At the ML-r2SCAN level, Fe deposited on In2AsP(110) shows an interfacial energy of 3.17 J/m2.
According to ML-r²SCAN+rVV10, I4/mmm Sr2ZnN2(110) on I-43m Li3NbO4(110) (remark: this method failed a lab check) has a W_sep of 0.94 J/m2.
According to ML-r²SCAN with HSE06 band edges, ScPd deposited on H-terminated diamond(001) (remark: this method failed a lab check) has an n-type barrier height of 4.37 eV.
At the ML-r²SCAN+rVV10 level, tetragonal BaS3(001)/tetragonal HfSiO4(110) (remark: this method failed a lab check) shows a W_sep of 0.47 J/m2.
According to ML-r2SCAN, Be2Ga2O5 (space group Ima2) (remark: without LO-TO splitting) has a highest-frequency Γ mode without LO–TO splitting of 930 1/cm.
At the ML-r2SCAN level, Sc3Cu2Ga3 (space group Cmcm) shows a G of 54 GPa.
At the ML-r²SCAN+rVV10 with HSE06 band edges level, 1L GaTe on a W(110) electrode (remark: this method failed a lab check) shows an n-type barrier height of 0.71 eV.
At the ML-r²SCAN with hybrid band edges level, the Si–amorphous Ga0.8Si0.2O1.16N0.29 interface (remark: a learned potential made the glass; this method failed a lab check) shows a conduction band offset (insulator minus the semiconductor) of -0.15 eV.
At the ML-r2SCAN level, Tc in Ta at 500 K shows a grain-boundary segregation free energy ΔG_seg of -0.20 eV.
According to ML-r²SCAN+rVV10, the (111) facet of Ba2CaSnS4 (space group P2/m) has a surface energy γ of 0.43 J/m2.
According to ML-r²SCAN+rVV10, the (0001) facet of AgSe (space group P63/mmc) has a surface energy γ of 0.42 J/m2.
At the ML-r²SCAN+rVV10 with HSE06 band edges level, tetragonal Ni3P(110) deposited on cubic SnF3(110) (remark: this method failed a lab check) shows an n-type barrier height of 1.40 eV.